CaHfO3/NaSbO3 heterojunction, strained to NdScO3 (001) by an ML model of a dielectric-dependent hybrid + SOC (remark: this method failed a lab check) -> VBO (CaHfO3 − NaSbO3) 0.20 eV
Ni3Si (111) on Nb2Se3 (10-1) by ML-r2SCAN+rVV10 (remark: this method failed a lab check) -> interface separation energy 1.35 J/m^2
CaTi2SiC (110) surface (Cmcm) by ML-r2SCAN+rVV10 -> work function Φ 2.66 eV
ScCa/a-HfO2 interface by ML-r2SCAN meta-GGA (remark: a learned potential made the glass) -> unrelaxed work of separation 3.34 J/m^2
Sc4Ni5Sn3O17 (P-1), T = 300 K by ML-r2SCAN+U -> lattice thermal conductivity κl in the absence of isotopic disorder 6.0 W/(m K)
CuScTi12O26 (C2/m) by ML-r2SCAN+U and HSE06 -> optical dielectric constant 5.29
interface between Co (0001) and Ru-terminated RuSi (111) by ML-r2SCAN+rVV10 (remark: this method failed a lab check) -> work of interfacial separation per unit area 3.71 J/m^2
V5Ge3 (100) surface (I4/mcm) by ML-r2SCAN meta-GGA -> work function Φ 3.73 eV
body-centered cubic W (110) on NdS2 (100) by ML-r2SCAN+rVV10 with HSE06 band edges (remark: this method failed a lab check; 4f levels left out) -> n-type SBH -0.36 eV
CdAs2O4 (Pbcn), neutral point defect V_O, O-rich chemical potentials by ML-r2SCAN+U -> defect formation enthalpy ΔHf 3.41 eV
ScTaGe (001) surface (I4/mmm) by ML-r2SCAN meta-GGA -> specific surface energy 1.00 J/m^2
Dy2ZnGe2 (C2/m) by ML-r2SCAN meta-GGA -> ωp 2.30 eV
MgSnS2 (P21), Sn and S on each other's sites, charge: 0 by ML-r2SCAN meta-GGA -> site-exchange energy for two neighboring atoms 3.82 eV
In0.8125Ga0.1875As0.6875P0.3125/Si0.125Ge0.875 on GaAs(001) by ML-HSE06 + SOC (remark: this method failed a lab check) -> VBO (In0.8125Ga0.1875As0.6875P0.3125 − Si0.125Ge0.875) -0.34 eV
Ta4Ni2PdSe12 in bilayer form by ML-r2SCAN+rVV10 (remark: this method failed a lab check) -> separation work 0.336 J/m^2
Cu (111)/ML α-In2Se3 (tetrahedral In down) junction by ML-r2SCAN+rVV10 -> unrelaxed work of separation W_sep 0.70 J/m^2